Li5TiCo2CuIr3 (R3m) by ML-DFT-r2SCAN -> predicted band gap with SOC 0.0 eV